formula & symmetry & functional & result \\
\hline
Fe4La2B4O13 & I4_122 & ML-r²SCAN+U & electron band mass 5.6 m₀ \\
As4S3 & R-3m & ML-r2SCAN meta-GGA & resistivity ρ at 300 K 64 micro-ohm cm \\